Surrogate-model predictions for real and hypothetical materials (not first-principles results).

According to ML-HSE06, the (10-13) surface of Li4Ni5Co3O16 [P-3m1] (from the bulk band edges) has an ionization potential of 7.0 eV.

At the ML-r2SCAN+rVV10 level, amorphous hafnium germanium yttrium oxide (Hf₀.₅₇Ge₀.₃₃Y₀.₁O₁.₉₅) (remark: a learned potential made the glass) shows a formation energy of -3.1 eV/atom.

At the ML-r2SCAN level, Sr₂ZnHfSe₅(100) [Cmc2₁] (from the bulk band edges) shows an ionization potential of 5.1 eV.

According to ML-HSE06, Te on Cd's site in Cd2TeSe [R3m] (remark: further charges may be stable) has a transition level above valence band (+1/0) of 0.4 eV.

At the ML-r2SCAN+rVV10 with HSE06 band edges level, 1L-GaSe/PdBi₂ (remark: this method failed a lab check) shows an electron barrier of 0.5 eV.

At the ML model of a learned potential level, amorphous Si75Al13Mg12 oxide shows a density of 2.3 g/cm³.

According to ML-r2SCAN, amorphous Cr58Co35B7 (remark: a learned potential made the glass; the modulus is about 15% above a fully relaxed glass's) has a Young's modulus of 143 GPa.

At the ML-r2SCAN with HSE06 band edges level, Si on Se's site in In2SiSe [I-42d] (in the growth that favours it most) (remark: further charges may be stable) shows a formation energy with Fermi level in mid gap of 1.4 eV.